Surrogate-model predictions

orthorhombic HfSi(001)/monoclinic CoGe(001)
functional: surrogate r2SCAN+rVV10
ideal work of separation (W_sep): 3.47 J m-2

monoclinic CuAl(11-2)/tetragonal AgInS2(101)
functional: surrogate r2SCAN+rVV10
remark: this method failed a lab check: work of separation
ideal work of separation (W_sep): 1.39 J m-2

tetragonal TaO2(100)/hexagonal BaAgSb(0001)
functional: surrogate r2SCAN+rVV10
remark: this method failed a lab check: work of separation
ideal work of separation (W_sep): 0.75 J m-2

orthorhombic Ru2Si(010)/cubic MnS(100)
functional: surrogate r2SCAN+rVV10
remark: this method failed a lab check: work of separation
ideal work of separation (W_sep): 1.76 J m-2

cubic Co2MnGe(100)/cubic SrMg(100)
functional: surrogate r2SCAN+rVV10
ideal work of separation (W_sep): 3.19 J m-2

tetragonal TaP(101)/tetragonal Pt2Si(112)
functional: surrogate r2SCAN+rVV10
ideal work of separation (W_sep): 2.77 J m-2

cubic HoMg(110)/hexagonal TaB2(10-11)
functional: surrogate r2SCAN+rVV10
ideal work of separation (W_sep): 2.85 J m-2

hexagonal Co(10-10)/orthorhombic CsPbBr3(010)
functional: surrogate r2SCAN+rVV10
remark: this method failed a lab check: work of separation
ideal work of separation (W_sep): 1.15 J m-2

orthorhombic SnS(100)/trigonal SrMg2N2(10-11)
functional: surrogate r2SCAN+rVV10
ideal work of separation (W_sep): 0.53 J m-2

orthorhombic TiGe2(001)/tetragonal NbAs(001)
functional: surrogate r2SCAN+rVV10
ideal work of separation (W_sep): 4.07 J m-2

Pnma YF3(101) on P63/mmc InSe(0001)
functional: surrogate r2SCAN+rVV10
ideal work of separation (W_sep): 0.29 J m-2

cubic SrPd2(111)/hexagonal Ta3AlC2(0001)
functional: surrogate r2SCAN+rVV10
ideal work of separation (W_sep): 2.73 J m-2